Approximate values from a learned model for materials that may not exist.

Crystal & Symmetry & Case & Method & Remark & Result \\
\hline
La8Na7NS14 & No. 8 & (010) face, from the bulk band edges & ML-DFT (r2SCAN) & - & valence band maximum below the vacuum level 4.51 eV \\
LiHfVBi6O14 & P-1 & - & ML-DFT (r2SCAN) & - & predicted energy gap 2.73 eV \\
monolayer WS2 on Ru(0001) & - & - & ML-r²SCAN+rVV10 with HSE06 band edges & this method failed a lab check & φ_Bn 0.78 eV \\
monolayer GaTe on graphite & - & - & ML-r²SCAN+rVV10 with HSE06 band edges & this method failed a lab check & φ_Bn 1.05 eV \\
CuCeNa7Si7Se16 & No. 2 & - & ML-DFT (r2SCAN) & - & electron band mass 19.1 mₑ \\
CsNaSm4GeS9 & P-1 & - & ML-vdW-DF-cx & 4f levels left out & predicted energy gap 1.96 eV \\
ScTa7N4 & P-3m1 & - & ML-DFT (r2SCAN) & - & resistivity ρ at 300 K 36.0 μΩ cm \\
YSrNaSe3 & No. 12 & - & ML-r²SCAN+rVV10 & - & m_h 0.92 mₑ \\
trigonal SrSb2O6(10-11)/rock-salt KI(110) heterojunction, fit 3 & - & - & ML-r²SCAN+rVV10 with HSE06 band edges & - & valence band discontinuity ΔE_v (positive if higher in SrSb2O6) -1.87 eV \\
perovskite SrBiO3(10-1)/tetragonal MgSiAs2(001) heterojunction & - & - & ML-r²SCAN+rVV10 with HSE06 band edges & - & valence band discontinuity ΔE_v (positive if higher in SrBiO3) -0.44 eV \\
Cu2Y2O5 & No. 15 & neutral O vacancy (V_O), O-rich & ML-DFT (r2SCAN) & - & E_form 2.68 eV \\
Ga7AlO12 & P-1 & interstitial Ni & an ML model of the study of a defect (r²SCAN, against HSE06's band edges) & further charges may be stable & energy of formation of the defect with the Fermi energy at the gap centre, in the growth limit that favours it 1.97 eV \\